Estimated by a model fitted to DFT

formula & symmetry & case & functional & remark & result \\
\hline
zinc-blende GaAs & F-43m & Y on Ga's site next to interstitial Be & ML-HSE06 & shallow levels aren't counted & energy of the +2/0 transition below the conduction band bottom 0.32 eV \\
HfZrO4 & Pc & Mg replacing a Zr atom next to interstitial Cr, an ordered alloy & ML-predicted HSE06 & shallow levels aren't counted & transition level below conduction band (-3/-4) 0.05 eV \\
wurtzite GaN & - & S on N's site next to interstitial Be & ML-estimated HSE06 & shallow levels aren't counted & E_C − ε(+3/+1) 0.38 eV \\
monoclinic HfO2 & - & Ag on Hf's site next to Sr on Hf's site & ML-HSE06 & shallow levels aren't counted & depth of the -3/-4 level below the CBM 3.19 eV \\
zinc-blende InP & F-43m & Be_i-H_i pair & ML-HSE06 & shallow levels aren't counted & +3/+1 transition level relative to the CBM (downward) 1.19 eV \\
wurtzite AlN & P63mc & substitutional La on the Al site with a single Ti atom replacing Al as its nearest neighbour & ML-predicted HSE06 & shallow levels aren't counted & ε(0/-1) measured down from the conduction band edge 0.73 eV \\
cubic Sc2O3 & Ia-3 & Ti_Sc-V_O pair & ML-estimated HSE06 & shallow levels aren't counted & transition level below conduction band (+2/+1) 2.08 eV \\
α-quartz SiO2 & - & Al_Si substitution paired with Nb substituting for Si & surrogate HSE06 & shallow levels aren't counted & depth of the 0/-1 level below the CBM 2.13 eV \\
bixbyite In2O3 & - & P on In's site next to interstitial Be & ML-predicted HSE06 & shallow levels aren't counted & +4/+2 transition level relative to the CBM (downward) 0.95 eV \\
silicon & - & Cr atom at an interstitial site paired with a Mn atom at an interstitial site & estimated HSE06 & shallow levels aren't counted & +2/+1 transition level relative to the CBM (downward) 0.77 eV \\
α-Al2O3 & - & N on O's site next to W on Al's site & ML-estimated HSE06 & shallow levels aren't counted & E_C − ε(-1/-2) 0.91 eV \\
CuAu-I ordered InGaAs2 & P-4m2 & Al on Ga's site next to Re on Ga's site, an ordered alloy & ML-predicted HSE06 & shallow levels aren't counted & CBM-referenced depth of ε(+1/0) 0.2 eV \\
3C-SiC & F-43m & vacant Si site beside P replacing a Si atom & surrogate HSE06 & shallow levels aren't counted & energy of the +1/0 transition below the conduction band bottom 1.5 eV \\
anatase TiO2 & - & Ga at a site normally held by O and Mn on the Ti sublattice on neighbouring sites & estimated HSE06 & shallow levels aren't counted & +4/+2 level below the conduction band minimum 1.3 eV \\
C & Fd-3m & complex of one B atom in place of a host C atom and substitutional Zn on the C site at nearest-neighbour separation & ML-estimated HSE06 & shallow levels aren't counted & transition level below conduction band (0/-1) 3.7 eV \\
zincite (ZnO) & - & nearest-neighbor pair of a missing O atom and Br on the O site & ML-predicted HSE06 & shallow levels aren't counted & distance of the +3/+1 level below the conduction band 1.36 eV \\
zinc-blende GaP & - & single Zn atom replacing Ga as a nearest neighbour of the C_i defect & surrogate HSE06 & shallow levels aren't counted & E_C − ε(-1/-2) 0.25 eV \\
monoclinic ZrO2 & P21/c & nearest-neighbour pair of substitutional Cl on the O site and Lu occupying one Zr site & ML-predicted HSE06 & shallow levels aren't counted & depth of the +4/+2 level below the CBM 4.88 eV \\
rutile SnO2 & - & Hf on Sn's site next to Mo on Sn's site & ML-estimated HSE06 & shallow levels aren't counted & energy of the +2/+1 transition below the conduction band bottom 0.78 eV \\
sinoite (Si2N2O) & - & complex of Y on the Si sublattice and the Cl interstitial at nearest-neighbour separation & ML-HSE06 & shallow levels aren't counted & distance of the -1/-2 level below the conduction band 3.08 eV \\